None of the values below was calculated or measured; each is a machine-learned estimate of what the named method would yield. Some random noise has been added.

The surrogate hybrid DFT (HSE06) result for the pair binding energy of a defect pair in monolayer MoTe2 with calcium substituting for Te next to an extra molybdenum atom on the monolayer (remark: all defects neutral) is 0.9 eV.
In this work, the Eb (positive means attraction) for neutral pair from neutral constituents for interstitial Li next to interstitial vanadium in rutile GeO2 (P42/mnm) at the surrogate hybrid DFT (HSE06) level is 0.9 eV.
Within surrogate hybrid DFT (HSE06), the binding energy (positive if they attract) (between neutral defects) for the v_N-Sc_B associate in BN (F4̄3m) comes to 3.1 eV.
Question: For the hafnium-on-W substitution and the C_Se substitutional defect side by side in monolayer WSe2, what is the pair dissociation energy (energy needed to split the neutral pair into isolated neutral defects) in surrogate hybrid DFT (HSE06)? Answer: 1.0 eV.
Within the surrogate hybrid DFT (HSE06) approximation, the binding energy (positive if they attract) (between neutral defects) for a vacancy on the Zr sublattice next to a Ti substitutional on Zr (V_Zr–Ti_Zr) in zirconium silicate (ZrSiO4) (I41/amd) takes the value 0.30 eV.
With the surrogate hybrid DFT (HSE06) functional, the binding energy of the complex (neutral defects, positive if bound) for a nearest-neighbor P(O)–F(O) pair in α-quartz germanium dioxide works out to 2.98 eV.
Property: complex binding energy (positive means attraction) for neutral pair from neutral constituents; system: a vacancy of O next to interstitial H in rutile SnO2 (P42/mnm); surrogate hybrid DFT (HSE06) value: 0.9 eV.
Question: For an added lithium atom on top of the layer next to an extra platinum atom on the monolayer in monolayer MoS2, what is the binding energy (drop in energy from two distant neutral defects to one neutral pair) in surrogate hybrid DFT (HSE06)? Answer: 2.0 eV.
Surrogate hybrid DFT (HSE06) predicts the complex binding energy (positive if bound) for neutral defects for the Ru_C-Cu_i associate in cubic C (Fd-3m) to be 4.3 eV.
The binding energy (neutral pair from neutral constituents, positive if bound) that surrogate hybrid DFT (HSE06) assigns to a pair made of an Au dopant on a Si site and interstitial vanadium in zirconium silicate (I41/amd) is 6.5 eV.
The surrogate hybrid DFT (HSE06) prediction for the binding energy Eb for neutral defects (positive means attraction) of the Li_i-Ti_i complex in aluminum nitride (AlN) is 0.9 eV.
Q: What is the surrogate hybrid DFT (HSE06) E_bind for neutral defects (energy released on pairing) for Br on N's site next to Cl on N's site in h-BN (P63/mmc)? A: 3.46 eV.
Our surrogate hybrid DFT (HSE06) estimate of the binding energy Eb (positive means attraction) for neutral pair from neutral constituents for the O-Cd pair (OP–CdIn) in zinc-blende InP is about 1.51 eV.
